Approximate values from a learned model (not first-principles results)

TiGe23N32 in R-3m was studied in ML-DFT (r2SCAN), where its static dielectric constant ε$_{0}$ equals 18.2.

orthorhombic SrLaInO$_{4}$ in Pmc2$_{1}$ was studied in ML-r²SCANh, where its static dielectric constant ε$_{0}$ equals 19.3.

Within ML-r²SCAN and HSE06, triclinic BaLi$_{2}$CuV$_{2}$O$_{8}$ in P$\bar{1}$ is found to have a static dielectric constant ε$_{0}$ of 10.2.

Within ML-DFT (r2SCAN), tetragonal Zn$_{5}$TeS$_{4}$ in I4cm is found to have a static dielectric constant ε$_{0}$ of 9.2.

Within ML-r²SCAN+U and HSE06, Sr2Fe2O5 in Ima2 is found to have a static dielectric constant ε$_{0}$ of 18.0.

orthorhombic Gd$_{5}$Y$_{3}$O$_{12}$ in I2$_{1}$2$_{1}$2$_{1}$ was studied in ML-r²SCAN and HSE06, where its static dielectric constant ε$_{0}$ equals 13.4.

monoclinic Sc(TeO$_{3}$)F in P2$_{1}$/m was studied in ML-DFT (r2SCAN), where its static dielectric constant ε$_{0}$ equals 11.6.

Within ML-r²SCAN and r²SCAN+rVV10, cubic Cs$_{2}$TlInCl$_{6}$ in Fm$\bar{3}$m is found to have a static dielectric constant ε$_{0}$ of 9.5.